Surrogate-model predictions

- Nb3B2 (110) grown on molybdenum diselenide (0001): ML-r2SCAN+rVV10 (remark: this method failed a lab check: work of separation) ideal work of separation 1.65 J/m^2
- Nb3Si (100) grown on YbHg (100): ML-r2SCAN+rVV10 ideal work of separation 2.47 J/m^2